compound & theory & remark & work of separation [J/m2] \\
\hline
hexagonal Mg(0001) deposited on PbO$_2$(001) (I4/mmm) & ML-r2SCAN+rVV10 & this method failed a lab check & 6.07 \\